Approximate values: calculated results with some random noise added.

The entry for substitutional B on Si site 4 (2 Ti and 3 Si neighbors) in layer 2 of the a-Ti0.50(Si,Ge)0.50/Si0.5Ge0.5 interface (sample 13) records the approximate r²SCAN (VASP, relaxed) change in electron Schottky barrier height as -0.1 eV.
Based on approximate r²SCAN (Ansatz, unrelaxed), the change in electron Schottky barrier height for B for Si in plane 3 (site 4, with 4 Si as neighbours) at a contact of amorphous Ti0.33Si0.67 on Si, sample 4 is estimated at about 0.6 eV.
For P for Si in plane 1 (site 1, with 1 Ti, 1 Ge and 2 Si as neighbours) at a contact of amorphous Ti0.50(Si,Ge)0.50 on Si0.5Ge0.5, sample 3, approximate r²SCAN (VASP, unrelaxed, cutoff ev: 500, datasets: semicore) gives the change in electron Schottky barrier height as -0.30 eV.
The approximate r²SCAN (VASP, unrelaxed, cutoff ev: 450, datasets: semicore, spin orbit: False) prediction for the change in electron Schottky barrier height of substitutional Sb on the Si site (site 1, 4 Ti and 3 Ge neighbors) in the amorphous Ti0.62(Si,Ge)0.38 contact film on Si0.5Ge0.5 (sample 3) is -0.16 eV.
The change in electron Schottky barrier height obtained with approximate r²SCAN (Ansatz, unrelaxed, k points: 2) for the aluminum dopant occupying germanium site 2 in atomic plane 1, surrounded by 3 Ti, 2 Ge and 1 Si atoms, in sample 10 of the interface between Si0.5Ge0.5 and amorphous Ti0.50(Si,Ge)0.50 is about 0.10 eV.
This section concerns B_Si at the a-Ti0.50Si0.50/Si contact (sample 16, plane 2, site 2, neighbours: 1 Ti, 3 Si), whose change in electron Schottky barrier height in approximate HSE06 + SOC is 0.2 eV.
